A (111) slab of Mn3SiO6 in No. 206 (from the bulk band edges) was studied in ML-HSE06 hybrid DFT, where its ionisation energy equals 6.33 eV.
Within ML-DD-RSH-CAM, an O monovacancy (V_O) in SbB2CO6 in No. 2 (remark: further charges may be stable) is found to have a transition level ε(-/0) measured from the VBM of 3.69 eV.
the P-3m1 MgO2H2(0001)/P42/mnm SnO2(100) heterojunction was studied in ML-r2SCAN+rVV10 with HSE06 band edges, where its band offset VBM(MgO2H2) − VBM(SnO2) equals 2.47 eV.
In8Ga6Sn in No. 148 was studied in ML-r2SCAN meta-GGA, where its shear elastic modulus equals 8.2 GPa.
BaLa2ScO5 in Immm was studied in ML-r2SCAN meta-GGA, where its predicted band gap Eg equals 0.00 eV.
a Fm-3m Au(100)/Pnma Sr3GeO(100) stack was studied in ML-r2SCAN+rVV10 with HSE06 band edges (remark: this method failed a lab check), where its electron injection barrier equals 0.81 eV.
HgInGaS4 in I-4 was studied in ML-r2SCAN meta-GGA, where its E_form equals -0.64 eV atom⁻¹.
Ca9In14GeSe32 in No. 1 was studied in ML-r2SCAN meta-GGA, where its E_form equals -1.15 eV atom⁻¹.